Surrogate-model predictions

Calculations on the face-centered cubic Ac(100)/hexagonal LaGa2(10-11) interface with ML-predicted r2SCAN+rVV10 yield a work of separation per unit area of 1.8 J/m^2.
With ML-predicted r2SCAN+rVV10, we obtain for the cubic HoTl(100)/tetragonal CuAu(101) interface a work of separation per unit area of 3 J/m^2.
With ML-predicted r2SCAN+rVV10, we obtain for P4/mmm FeNi(100) on I4/mcm Ir3Si(001) a work of separation per unit area of 4.6 J/m^2.
Calculations on P6/mmm TaB2(10-11) on Cmcm ScSi(010) with ML-predicted r2SCAN+rVV10 yield a work of separation per unit area of 2.2 J/m^2.
With ML-predicted r2SCAN+rVV10, we obtain for the cubic LaPd3(100)/orthorhombic Ag2GeS3(110) interface (remark: this method failed a lab check: work of separation) a work of separation per unit area of 2.2 J/m^2.
Calculations on Pnma BaCO3(001) on Fm-3m SnF3(111) with ML-predicted r2SCAN+rVV10 yield a work of separation per unit area of 0.8 J/m^2.
Calculations on the hexagonal LiPd(10-11)/tetragonal GeO2(100) interface with ML-predicted r2SCAN+rVV10 (remark: this method failed a lab check: work of separation) yield a work of separation per unit area of 1.6 J/m^2.
With ML-predicted r2SCAN+rVV10, we obtain for Fm-3m PbSe(100) on R-3c GaF3(11-20) a work of separation per unit area of 0.5 J/m^2.